Calculated results with some random noise added

## monoclinic HfO2, one C atom in place of a host O atom next to C at a site normally held by O
approximate HSE06 results
remark: a level of C_O–C_O may be missing
fixed-charge binding energy (q = -4): -1.11 eV

## diamond cubic Si (Fd-3m), Zn substituting for Si in the first coordination shell of substitutional Zn on the Si site
approximate HSE06 results
binding energy for E_F pinned at mid-gap: 1.57 eV